# Output of a DFT surrogate for real and hypothetical materials

ML-r2SCAN+rVV10 gives ScCr<sub>3</sub>As<sub>3</sub> [P3m1] a 12 component of the elastic stiffness tensor in Voigt notation of 51 GPa.